At the ML-r2SCAN+rVV10 level, the Ta(110)/BaSO4(100) interface (remark: this method failed a lab check) shows an ideal work of separation (W_sep) of 0.9 J/m². At the ML-r2SCAN+rVV10 level, Rh(111) on TiSi2(010) (C54 structure) (remark: this method failed a lab check) shows an ideal work of separation (W_sep) of 4.8 J/m². At the ML-r2SCAN+rVV10 level, the Rh(111)/Y2O3(110) interface (remark: this method failed a lab check) shows an ideal work of separation (W_sep) of 1.6 J/m². At the ML-r2SCAN+rVV10 level, Re(0001) on PbF2(111) (fluorite structure) (remark: this method failed a lab check) shows an ideal work of separation (W_sep) of 0.9 J/m². At the ML-r2SCAN+rVV10 level, the Rh(001)/TiC(001) interface (remark: this method failed a lab check) shows an ideal work of separation (W_sep) of 4.0 J/m². At the ML-r2SCAN+rVV10 level, Tl(0001) on Mo2N(100) (anti-anatase structure) (remark: this method failed a lab check) shows an ideal work of separation (W_sep) of 1.6 J/m². At the ML-r2SCAN+rVV10 level, Bi(0001) on RuSi(110) (caesium chloride structure) (remark: this method failed a lab check) shows an ideal work of separation (W_sep) of 1.0 J/m². At the ML-r2SCAN+rVV10 level, the Sc(0001)/NaTaO3(120) interface (remark: this method failed a lab check) shows an ideal work of separation (W_sep) of 2.4 J/m². At the ML-r2SCAN+rVV10 level, the Rh(111)/TiN(110) interface (remark: this method failed a lab check) shows an ideal work of separation (W_sep) of 4.0 J/m². According to ML-r2SCAN+rVV10, AgMg(110) on HfN(001) (rock salt structure) (remark: this method failed a lab check) has an ideal work of separation (W_sep) of 1.8 J/m². At the ML-r2SCAN+rVV10 level, the Be(0001)/BeO(11−20) interface (remark: this method failed a lab check) shows an ideal work of separation (W_sep) of 0.5 J/m². According to ML-r2SCAN+rVV10, Os(0001) on MoB(112) (α-MoB structure) (remark: this method failed a lab check) has an ideal work of separation (W_sep) of 5.1 J/m². According to ML-r2SCAN+rVV10, the W(110)/C-terminated Ti3AlC(001) interface (remark: this method failed a lab check) has an ideal work of separation (W_sep) of 4.6 J/m². At the ML-r2SCAN+rVV10 level, the Na(110)/Mo2B(101) interface (remark: this method failed a lab check) shows an ideal work of separation (W_sep) of 1.5 J/m². According to ML-r2SCAN+rVV10, the Ga(010)/YF3(001) interface (remark: this method failed a lab check) has an ideal work of separation (W_sep) of 0.5 J/m². According to ML-r2SCAN+rVV10, Rh(111) on Ta2C(01−11) (anti-CdI2 structure) (remark: this method failed a lab check) has an ideal work of separation (W_sep) of 4.9 J/m². According to ML-r2SCAN+rVV10, the NiAl(110)/BiOCl(001) interface (remark: this method failed a lab check) has an ideal work of separation (W_sep) of 0.3 J/m². According to ML-r2SCAN+rVV10, the Mg(0001)/MoB(110) interface (remark: this method failed a lab check) has an ideal work of separation (W_sep) of 2.4 J/m². At the ML-r2SCAN+rVV10 level, the Sb(0001)/Ta-terminated Ta2B(001) interface (remark: this method failed a lab check) shows an ideal work of separation (W_sep) of 2.2 J/m². At the ML-r2SCAN+rVV10 level, the Au(111)/VSi2(11−21) interface (remark: this method failed a lab check) shows an ideal work of separation (W_sep) of 2.5 J/m². At the ML-r2SCAN+rVV10 level, Sn(100) on GeO2(0001) (quartz structure) (remark: this method failed a lab check) shows an ideal work of separation (W_sep) of 0.3 J/m². According to ML-r2SCAN+rVV10, the Ag(001)/4H-type SiC(10−10) interface (remark: this method failed a lab check) has an ideal work of separation (W_sep) of 2.1 J/m². At the ML-r2SCAN+rVV10 level, the Sb(0001)/Y2SiO5(−111) interface (remark: this method failed a lab check) shows an ideal work of separation (W_sep) of 0.4 J/m². At the ML-r2SCAN+rVV10 level, the TiAl(101)/corundum-type In2O3(0001) interface (remark: this method failed a lab check) shows an ideal work of separation (W_sep) of 2.4 J/m². At the ML-r2SCAN+rVV10 level, the La(111)/Ta2O5(111) interface (remark: this method failed a lab check) shows an ideal work of separation (W_sep) of 2.1 J/m². According to ML-r2SCAN+rVV10, the Nb(110)/PtSi(210) interface (remark: this method failed a lab check) has an ideal work of separation (W_sep) of 3.7 J/m². At the ML-r2SCAN+rVV10 level, the CuZn(110)/Li3PO4(010) interface (remark: this method failed a lab check) shows an ideal work of separation (W_sep) of 0.5 J/m². According to ML-r2SCAN+rVV10, V(110) on Mo-ended SrMoO3(001) (cubic perovskite structure) (remark: this method failed a lab check) has an ideal work of separation (W_sep) of 3.8 J/m². According to ML-r2SCAN+rVV10, CuPd(110) on HfO2(−111) (baddeleyite structure) (remark: this method failed a lab check) has an ideal work of separation (W_sep) of 1.3 J/m². At the ML-r2SCAN+rVV10 level, the AgMg(110)/TaSi2(0001) interface (remark: this method failed a lab check) shows an ideal work of separation (W_sep) of 2.4 J/m². At the ML-r2SCAN+rVV10 level, the La(111)/Ti-terminated Ti2AlN(0001) interface (remark: this method failed a lab check) shows an ideal work of separation (W_sep) of 3.0 J/m². According to ML-r2SCAN+rVV10, the Os(0001)/NbB(010) interface (remark: this method failed a lab check) has an ideal work of separation (W_sep) of 5.3 J/m².